## trigonal MgBr$_{2}$ (0001) on a cubic BaSnO$_{3}$ (100) substrate
ML-r²SCAN+rVV10 results
remark: this method failed a lab check
work of separation: 0.30 J m-2

## cubic FeRh (100) on a cubic IrP$_{3}$ (110) substrate
ML-r²SCAN+rVV10 results
remark: this method failed a lab check
work of separation: 3.50 J m-2

## orthorhombic GeSe (001) on a cubic Ge (110) substrate, coincidence cell 2
ML-r²SCAN+rVV10 results
remark: this method failed a lab check
work of separation: 0.85 J m-2

## cubic HfRu (110) on an ε-ZnO$_{2}$H$_{2}$ (001) substrate
ML-r²SCAN+rVV10 results
remark: this method failed a lab check
work of separation: 2.47 J m-2

## hexagonal Mg (0001) on a rhombohedral Al$_{2}$O$_{3}$ (11$\bar{2}$3) substrate
ML-r²SCAN+rVV10 results
remark: this method failed a lab check
work of separation: 1.31 J m-2

## C15 ScNi$_{2}$ (110) on a monoclinic TaSe$_{3}$ (001) substrate
ML-r²SCAN+rVV10 results
remark: this method failed a lab check
work of separation: 2.33 J m-2

## Fm-3m KCl(100) on R-3m GaGeTe(0001), fit 2
ML-r²SCAN+rVV10 results
remark: this method failed a lab check
work of separation: 0.19 J m-2

## Heusler Co$_{2}$FeSi (110) on a hexagonal Ru (10$\bar{1}$0) substrate
ML-r²SCAN+rVV10 results
remark: this method failed a lab check
work of separation: 4.92 J m-2

## chalcopyrite MgGeAs$_{2}$ (100) on a tetragonal WO$_{3}$ (001) substrate
ML-r²SCAN+rVV10 results
remark: this method failed a lab check
work of separation: 1.09 J m-2

## monoclinic As$_{2}$Se$_{3}$ (010) on a cubic BaF$_{2}$ (111) substrate
ML-r²SCAN+rVV10 results
remark: this method failed a lab check
work of separation: 0.25 J m-2

## orthorhombic PdS$_{2}$ (001) on a tetragonal Ga$_{2}$AsP (001) [zincblende (100)] substrate
ML-r²SCAN+rVV10 results
remark: this method failed a lab check
work of separation: 0.58 J m-2

## Im-3m Mo(110) on F-43m YPtSb(110)
ML-r²SCAN+rVV10 results
remark: this method failed a lab check
work of separation: 2.99 J m-2

## P-6m2 WN(10-10) on Pm-3m PaIr3(110), fit 3
ML-r²SCAN+rVV10 results
remark: this method failed a lab check
work of separation: 3.39 J m-2

## fcc Pt (111) on a monoclinic AlGa$_{3}$N$_{4}$ (010) [wurtzite (11-20)] substrate
ML-r²SCAN+rVV10 results
remark: this method failed a lab check
work of separation: 2.49 J m-2

## cubic TmAu (100) on a tetragonal Ba$_{4}$Sb$_{2}$O (001) substrate
ML-r²SCAN+rVV10 results
remark: this method failed a lab check
work of separation: 1.08 J m-2

## orthorhombic Ag$_{3}$PS$_{4}$ (010) on a rhombohedral MoS$_{2}$ (0001) substrate
ML-r²SCAN+rVV10 results
remark: this method failed a lab check
work of separation: 0.30 J m-2

## triclinic CaGe$_{2}$O$_{5}$ (010) on a rhombohedral Ca$_{2}$Pt$_{3}$O$_{8}$ (0001) substrate
ML-r²SCAN+rVV10 results
remark: this method failed a lab check
work of separation: 0.91 J m-2

## Fm-3m TaN(100) on I4/mmm Gd2BiO2(001)
ML-r²SCAN+rVV10 results
remark: this method failed a lab check
work of separation: 1.99 J m-2

## trigonal Ag$_{2}$F (01$\bar{1}$1) on a ferroelectric orthorhombic ZrO$_{2}$ (100) substrate
ML-r²SCAN+rVV10 results
remark: this method failed a lab check
work of separation: 1.29 J m-2

## I4/mcm CuAl2(110) on P21/c NdCuS2(110)
ML-r²SCAN+rVV10 results
remark: this method failed a lab check
work of separation: 1.13 J m-2

## Fm-3m Li2S(110) on P-4m2 InGaAs2(100) [zincblende (110)]
ML-r²SCAN+rVV10 results
remark: this method failed a lab check
work of separation: 1.02 J m-2

## cubic ScPt$_{3}$ (111) on a cubic CaSe (100) substrate
ML-r²SCAN+rVV10 results
remark: this method failed a lab check
work of separation: 1.31 J m-2

## Fm-3m Pt(111) on P4/nmm BaZrN2(001)
ML-r²SCAN+rVV10 results
remark: this method failed a lab check
work of separation: 1.60 J m-2

## Fm-3m TaC(100) on P4/mmm MnAl(001)
ML-r²SCAN+rVV10 results
remark: this method failed a lab check
work of separation: 2.76 J m-2